NdZrFeRh [P4mm] by ML-r²SCAN => VLT (10 nm film) 23.8 %
TiHf2Pb6 [C222] by ML-r²SCAN => VLT (10 nm film) 17.1 %
Sr2Ge5 [Cm] by ML-r²SCAN => VLT (10 nm film) 24.0 %
Zr12Ta4B15 [P4/nmm] by ML-r²SCAN => VLT (10 nm film) 25.3 %
ZrTi2Zn2GeAu2 [I-4] by ML-r²SCAN => VLT (10 nm film) 23.6 %
CoRhTe [F-43m] by ML-r²SCAN => VLT (10 nm film) 24.9 %
Y3Te5 [Cmcm] by ML-r²SCAN => VLT (10 nm film) 50.9 %
HfZrPd2Rh2Ga2 [Cm] by ML-r²SCAN => VLT (10 nm film) 25.8 %
Ta3Nb3SbRh [P4/mmm] by ML-r²SCAN => VLT (10 nm film) 16.7 %
Y8CoRh2 [C2/m] by ML-r²SCAN => VLT (10 nm film) 29.0 %
La3Mn17Ni3Ru12Pt3 [P4/nmm] by ML-r²SCAN => VLT (10 nm film) 18.8 %
ScBe13 [Fm-3c] by ML-r²SCAN => VLT (10 nm film) 26.8 %
Sc3Ni8Cd [R3m] by ML-r²SCAN => VLT (10 nm film) 26.4 %
PtZn2Ga [P63/mmc] by ML-r²SCAN => VLT (10 nm film) 25.0 %
Ca4Y5Cu11Ni4 [P-6m2] by ML-r²SCAN => VLT (10 nm film) 33.1 %
La3Zn3Ga8 [C2/m] by ML-r²SCAN => VLT (10 nm film) 15.1 %